Learned estimates of DFT results for known or invented materials (not first-principles results)

According to ML-r²SCAN+rVV10, amorphous Ge38Si15Te47 (at.%) (remark: a learned potential made the glass) has a formation energy of 0.08 eV/atom. According to ML-r²SCAN+rVV10, amorphous SnO2–WO3–MgO (38 mol% SnO2, 37 mol% WO3, 25 mol% MgO) (remark: a learned potential made the glass) has a formation energy of -2.20 eV/atom. According to ML-r²SCAN+rVV10, amorphous Lu0.45Hf0.29Si0.26O1.06N0.48 (remark: a learned potential made the glass) has a formation energy of -2.90 eV/atom. At the ML-r²SCAN+rVV10 level, amorphous Hf0.47Nb0.33Zr0.12La0.08O1.91N0.14 (remark: a learned potential made the glass) shows a formation energy of -3.30 eV/atom.